- interface between amorphous Mg<sub>0.6</sub>Hf<sub>0.4</sub>O<sub>1.4</sub> and GaN: ML-r²SCAN with hybrid band edges (remark: a learned potential made the glass; this method failed a lab check) conduction band offset (CBO, Mg<sub>0.6</sub>Hf<sub>0.4</sub>O<sub>1.4</sub> relative to GaN) 1.58 eV
- interface between amorphous Ti<sub>0.9</sub>Ga<sub>0.1</sub>O<sub>1.19</sub>N<sub>0.51</sub> and 1L-MoS<sub>2</sub>: ML-r²SCAN with hybrid band edges (remark: a learned potential made the glass; this method failed a lab check) conduction band offset (CBO, Ti<sub>0.9</sub>Ga<sub>0.1</sub>O<sub>1.19</sub>N<sub>0.51</sub> relative to MoS<sub>2</sub>) 0.36 eV
- interface between amorphous B<sub>0.9</sub>Si<sub>0.1</sub>O<sub>1.13</sub>N<sub>0.28</sub> and InGaAs<sub>2</sub>: ML-r²SCAN with hybrid band edges (remark: a learned potential made the glass; this method failed a lab check) conduction band offset (CBO, B<sub>0.9</sub>Si<sub>0.1</sub>O<sub>1.13</sub>N<sub>0.28</sub> relative to InGaAs<sub>2</sub>) 4.81 eV
- amorphous Hf0.6Zr0.4O2 on GaN: ML-r²SCAN with hybrid band edges (remark: a learned potential made the glass; this method failed a lab check) conduction band offset (CBO, Hf<sub>0.6</sub>Zr<sub>0.4</sub>O<sub>2</sub> relative to GaN) 1.61 eV